Rough figures, taken from calculations and perturbed at random

Task: estimate the approximate HSE06 result for substitutional Sr on the Hf site with Al on the Hf sublattice as its nearest neighbour in monoclinic HfO2.
Answer: energy gain upon Al_Hf(-1) + Sr_Hf(-2) → Al_Hf–Sr_Hf(-3) 0.45 eV